ML estimates for possibly hypothetical materials (not simulated directly)

Crystal & Symmetry & Case & Theory & Result \\
\hline
Sr2CaAg9 & R-3m & - & ML-r2SCAN meta-GGA & imaginary part of the interband dielectric function at 3 eV 2.50 \\
CoPd2ZrO6 & P-1 & at 300 K & ML-r2SCAN meta-GGA & 50% quantile of the κL-weighted phonon frequency distribution 67.0 1/cm \\